Predictions of a model fitted to DFT for real and hypothetical materials

With ML-r2SCAN, we obtain for ScLi5CsAsF12 (P4332) a predicted energy band gap of 5.57 eV.

With ML-r2SCAN, we obtain for ZnNiZr (Pnma) a predicted energy band gap of 0.00 eV.

Calculations on VTaO4 (I41md) with ML-r²SCAN+U yield a predicted energy band gap of 1.15 eV.

With ML-r2SCAN, we obtain for Dy3CuAg2O12 (Immm) (remark: 4f levels left out) a predicted energy band gap of 0.42 eV.

Calculations on LiRb2AsI6 (R-3) with ML-r²SCAN+rVV10 yield a predicted energy band gap of 2.18 eV.

Calculations on Mo2SrO6 (P21/m) with ML-r2SCAN yield a predicted energy band gap of 0.04 eV.

Calculations on MgRbH2F (P4/mmm) with ML-r2SCAN yield a predicted energy band gap of 3.57 eV.

Calculations on InAgScZr (Pm) with ML-r2SCAN yield a predicted energy band gap of 0.00 eV.

Calculations on Cs7CNCl6 (Cm) with ML-r2SCAN yield a predicted energy band gap of 4.88 eV.

Calculations on Ga2ZnAu4 (R-3m) with ML-r2SCAN yield a predicted energy band gap of 0.00 eV.

Calculations on CsAcF4 (P4/mmm) with ML-r2SCAN yield a predicted energy band gap of 6.76 eV.

Calculations on TiLuLaBaO6 (Pc) with ML-r²SCANh yield a predicted energy band gap of 4.32 eV.

With ML-r²SCAN+rVV10, we obtain for Fe8HfSi4 (P-1) a predicted energy band gap of 0.00 eV.

With ML-r2SCAN, we obtain for ordered Mg0.5Zn0.5Rh2Ga (P4/mmm) a predicted energy band gap of 0.00 eV.

With ML-r²SCAN+rVV10, we obtain for Si2H5ClN6PbS (P21/c) a predicted energy band gap of 3.63 eV.

Calculations on MgAgNaSiS4 (Pc) with ML-r2SCAN yield a predicted energy band gap of 3.08 eV.